These calculated values have been blurred a little, so none is exact.

According to approximate DFT (r2SCAN), the free energy change per solute atom on segregation from the bulk to grain boundaries for S in Pt at 850 K equals about -0.94 eV.
According to approximate DFT (r2SCAN), the free energy change per solute atom on segregation from the bulk to grain boundaries for Al with Bi in solid solution (700 K) equals -1.22 eV.
We report the approximate DFT (r2SCAN) free energy change per solute atom on segregation from the bulk to grain boundaries for Co in Rh at 500 K as about -0.2 eV.
For Cu with Mg in solid solution (400 K), the approximate DFT (r2SCAN) free energy change per solute atom on segregation from the bulk to grain boundaries is about -0.21 eV.
When Mg in W at 900 K is treated with approximate DFT (r2SCAN), the free energy change per solute atom on segregation from the bulk to grain boundaries is about -0.99 eV.
Here the free energy change per solute atom on segregation from the bulk to grain boundaries for Mo with As in solid solution (700 K) is given by approximate DFT (r2SCAN) as -1.2 eV.
